ML-r2SCAN meta-GGA predicts that Zr4Zn5 (space group I4/mmm) has a modulus of hydrostatic compression of 106 GPa.
ML-r2SCAN meta-GGA predicts that CaYRh4Al4 (space group P4/mmm) has a modulus of hydrostatic compression of 102 GPa.
ML-r2SCAN meta-GGA predicts that YMgCo2La2 (space group Pmmn) has a modulus of hydrostatic compression of 43 GPa.
ML-r2SCAN meta-GGA predicts that ScAl4V2ZnCo14Cu2 (space group R3m) has a modulus of hydrostatic compression of 170 GPa.
ML-r2SCAN meta-GGA predicts that Sr2HfTa3O7 (space group I4mm) has a modulus of hydrostatic compression of 174 GPa.
ML-r2SCAN meta-GGA predicts that BaPAsO6 (space group P-1) has a modulus of hydrostatic compression of 70 GPa.
ML-r2SCAN meta-GGA predicts that zircon-type gadolinium orthoarsenate has a modulus of hydrostatic compression of 132 GPa.
ML-r2SCAN meta-GGA predicts that Ba4Ca5Cu2Au2 (space group P-42m) has a modulus of hydrostatic compression of 19 GPa.
ML-r2SCAN meta-GGA predicts that Si5SeS4 (space group Cm) has a modulus of hydrostatic compression of 19 GPa.
ML-r2SCAN meta-GGA gives La12Co6Al (space group Pm) a modulus of hydrostatic compression of 35 GPa.
ML-r2SCAN meta-GGA gives CrRu4Zn2Sn (space group P4/mmm) a modulus of hydrostatic compression of 210 GPa.
ML-r2SCAN meta-GGA gives spinel ZnSc2O4 a modulus of hydrostatic compression of 166 GPa.
ML-r2SCAN meta-GGA predicts that AlSi3N5 (space group Pna21) has a modulus of hydrostatic compression of 212 GPa.
ML-r2SCAN meta-GGA predicts that BaLaAlO4 (space group P21/m) has a modulus of hydrostatic compression of 69 GPa.
ML-r2SCAN meta-GGA gives YBPtGa (space group P63mc) a modulus of hydrostatic compression of 134 GPa.
ML-r2SCAN meta-GGA predicts that Y3Th2Mg3GaSe13 (space group P1) has a modulus of hydrostatic compression of 56 GPa.
ML-r2SCAN meta-GGA gives Sr2Pd3AuSn4 (space group P-4m2) a modulus of hydrostatic compression of 77 GPa.
ML-r2SCAN meta-GGA predicts that La2Cu3GaSi4 (space group P-4m2) has a modulus of hydrostatic compression of 105 GPa.
ML-r2SCAN meta-GGA gives Sc3RhO6 (space group R-3) a modulus of hydrostatic compression of 191 GPa.
ML-r2SCAN meta-GGA predicts that YPt4Al (space group I4/mmm) has a modulus of hydrostatic compression of 185 GPa.
ML-r2SCAN meta-GGA predicts that Sc2Si3O9 (space group P63/m) has a modulus of hydrostatic compression of 74 GPa.
ML-r2SCAN meta-GGA predicts that SrLaU2Au4 (space group R-3m) has a modulus of hydrostatic compression of 68 GPa.
ML-r2SCAN meta-GGA predicts that Si2IrAuIn4 (space group Amm2) has a modulus of hydrostatic compression of 94 GPa.
ML-r²SCAN+U predicts that Fe4Sb5O13 (space group P-1) has a modulus of hydrostatic compression of 52 GPa.